compound & symmetry & theory & plasmonic figure of merit −ε′/ε″ at 633 nm \\
\hline
Sc3TeAlIn3 & P-6 & ML-r2SCAN & 0.07 \\
Ba3Au2Ga2 & #71 & ML-r2SCAN & 0.51 \\
YSc2 & #227 & ML-r2SCAN & 0.15 \\
Hf2TiMnV & #2 & ML-r2SCAN & 0.02 \\